Estimates, from a fitted model

Columns: ML-estimated highest phonon frequency [cm^-1]; ML-estimated modulus of elasticity [GPa]; ML-estimated coefficient of linear thermal expansion [10⁻⁶/K]; ML-estimated compression modulus [GPa]; ML-estimated total thermal conductivity [W/mK]
BiSeCl, 227 32 20.4 30.0 0.98
Ca0.97W0.0208Mo0.4992Si1.5O5, 1083 140 7.8 122 3.00
CoMoHO₅, 1855 77 13.7 51 2.57
Li₂NiW₁.₉₈Mo₀.₀₂O₈, 921 160 13.4 122 2.71
Al₂VClO₅, 990 110 9.0 71 4.86
Hf₀.₆Zr₀.₄SiO₄, 1031 280 3.3 237 9.9
La₀.₂₅Nd₄.₇₅C₂Br₉, 470 39 19.2 34.0 0.76
Sc(OAg)₃ (#176), 580 64 12.0 102 1.31
PtCrO₃, 693 250 6.4 249 12.0
K₄In₂S₅, 332 29 22.5 23.1 1.26
Ni3C2N4Cl2, 1976 72 15.2 46.5 5.6
Cs₆K₃Ho₃PtF₂₂, 553 41 26.8 32.6 0.69
Cu2SnGeSe1.88S2.12, 351 64 10.2 56 1.17
CaIr₀.₄Rh₀.₆O₃, 674 170 9.9 169 3.11
Nd2Ge2O7, 843 150 8.2 133 2.21
Ba₃Ni₂Ge₂, 243 38 17.7 32.2 1.10
FeAsO3 (R-3), 821 90 10.8 71 4.05
WO₁.₈F₁.₂, 945 160 7.6 103 19.3
AgTa₃S₂O₁₂, 1179 100 6.9 74 1.80
ZrHfS₄, 337 62 12.4 36.9 5.8
Na6Sc2Ag3Br15, 241 22 30.0 20.0 0.423
KCo₂Au, 284 58 19.3 50.0 14.2
K₂PdN₂, 1064 49 26.4 36.8 3.23
LaY₃(BO₃)₄, 1291 150 7.9 150 3.40
Co₃.₈₉Fe₀.₁₁Nb₂O₉, 787 150 9.4 161 2.46
Bi2Se2.24Te0.76, 163 50 14.4 41.7 0.99
Zr₅.₉₅Cr₀.₈₅Te₁.₄₅Se₀.₇₅, 256 150 10.1 116 4.35
BrPSe₅, 446 20 26.7 13.4 0.99
V₁₆H₈N₂Cl₂O₂ (#14), 1252 200 12.6 151 8.6
ReHg₈Br₆N₂, 542 26 30.2 28.4 0.475
TbGa3(BO3)4, 1346 190 6.9 179 4.70
MgNiP₂O₇, 1203 160 9.7 96 4.18